Surrogate-model predictions

crystal, method, remark, work of separation [J/m2]
Cu(001) on HfSi2(111) (C49 structure), ML-predicted r²SCAN+rVV10, "this method has passed no lab check, and failed one on pairs that react", 3.12
orthorhombic GeS(100)/cubic Rb2S(111) stack, ML-predicted r²SCAN+rVV10, -, 0.26
orthorhombic CaAg(010)/hexagonal CrSb(0001) stack, ML-predicted r²SCAN+rVV10, -, 1.69
hexagonal Li3P(0001)/hexagonal GaS(0001) stack, ML-predicted r²SCAN+rVV10, -, 0.35